{"compound": "HfZr2Ge", "space_group": "No. 86", "method": "ML-DFT-r2SCAN", "plasma energy [eV]": 2.10}